Learned estimates of DFT results (not simulated directly)

formula; space group; case; theory; remark; result
ScGaSb2; Pmm2; (001) surface; ML-r2SCAN; -; work function 4.65 eV
Na4Al8PAuO17; P1, triclinic; -; ML-r2SCAN+U; -; bulk modulus B_0 83 GPa
double-layer TiNbTe4; -; -; ML-r2SCAN+rVV10; this method failed a lab check; work of adhesion 0.371 J m⁻²
non-crystalline S47As11Se42; -; -; ML-r2SCAN+rVV10; a learned potential made the glass; E-modulus 11.0 GPa